Approximate values from a learned model for possibly hypothetical materials

Calculations on Ca2IrNbO6 in P21/c with ML-r2SCAN+U and HSE06 yield an electronic polarizability of 17.3 Å³ per formula unit.
With ML-r²SCAN, we obtain for Ta12Cu2Pt4C3 in Cmmm an interband part of Im ε(ω) at a photon energy of 3 eV of 15.7.
With ML-r2SCAN+rVV10, we obtain for BaSr6PbS8 in I4/mmm a ∂Eg/∂p of -54 meV/GPa.
Calculations on CsHO2 in Pnma with ML-r²SCAN yield a magnetization M of 0.000 μB per atom.